None of the values below was calculated or measured; each is a machine-learned estimate of what the named method would yield. Some random noise has been added.

In the case of the Pd$_\text{Ge}$-Sn$_\text{Si}$ associate in zincblende SiGe (ordered mixed crystal), the E$_{bind}$ for neutral defects (positive means attraction) from surrogate HSE06 is about 0.56 eV.
Property: relaxed work of separation; system: CrB-type VB(111) coated with Pd(111), with carbon at an areal density of 6.7 nm^-2 at the boundary (remark: not checked against measurements); surrogate r²SCAN value: 3.1 J/m².
As for aluminum on a host lattice site at the interface that Si(110) forms with CaSi (remark: an idealized interface), the energy of segregation (dopant at the optimal interface site minus dopant in the semiconductor) with surrogate r²SCAN comes out at -0.57 eV.
System: the 1NN complex of an added boron atom on top of the layer with an adsorbed niobium atom in WS2 monolayer; functional: surrogate HSE06; pair stabilization energy (energy saved by combining two neutral defects into a neutral complex): about 3.2 eV.
Here the interfacial segregation energy for a single titanium interstitial at the boundary between SiGe(001) and a film of Ir2Si (Co2Si type) (remark: an idealized interface) is given by surrogate r²SCAN as -2.8 eV.
